Properties predicted by machine learning for known or invented materials.

trigonal Np2SrK3O9 (P3m1, No. 156) was studied in ML-r²SCAN+U, where its effective mass of holes equals 16 m₀.

Within ML-r²SCAN with HSE06's shift, Ge39Se47Te14 glass (remark: a learned potential made the glass; this method failed a lab check) is found to have an estimated E_Tauc of 1.0 eV.

Within ML-PBE0, trigonal NbSnLaO6 (P312, No. 149) (remark: without LO-TO splitting) is found to have a highest Γ-point phonon frequency of 707 1/cm.

Within ML-r²SCAN+U and HSE06, monoclinic CoV2Mn5Ca2O15 (C2, No. 5) is found to have an ε(0) of 14.

monoclinic Zn4Eu3LaCs4O12 (C2/m, No. 12) was studied in ML-DFT (r2SCAN), where its formation energy per atom equals -2.3 eV atom⁻¹.

An isolated Fe solute atom in tetragonal Ge (I4/mmm, No. 139) was studied in ML-DFT (r2SCAN), where its enthalpy of dissolution of the solute from its elemental form equals 1.2 eV.

C12H14I2N2 (P21/c) was studied in ML-G0W0 with spin-orbit coupling, where its estimated E_gap equals 4.4 eV.

A Ho substitutional on Ag in AgSc(CO3)2 (No. 15) (Δμ at the growth limit of lowest defect ΔHf) was studied in ML-r²SCAN with HSE06 band edges (remark: further charges may be stable), where its midgap formation energy equals 3.4 eV.